Learned estimates of DFT results for materials that may not exist (not simulated directly):

According to ML-r²SCAN+rVV10 with HSE06 band edges, cubic sodium chloride (100) on a palmierite-type barium orthovanadate (0001) substrate has a CBO (NaCl − Ba$_3$V$_2$O$_8$) of 0.92 eV.

At the ML-r²SCAN+rVV10 with HSE06 band edges level, I4/mmm Ca2ZnN2(001) on Fm-3m MgSe(100) shows a CBO (Ca$_2$ZnN$_2$ − MgSe) of -0.38 eV.

At the ML-r²SCAN+rVV10 with HSE06 band edges level, Fm-3m SrO(100) on P2/c GdTaO4(001) (remark: 4f levels left out) shows a CBO (SrO − GdTaO$_4$) of 0.28 eV.

According to ML-r²SCAN+rVV10 with HSE06 band edges, cubic sodium chloride (110) on an α-CdP$_2$(100) substrate has a CBO (NaCl − CdP$_2$) of 1.14 eV.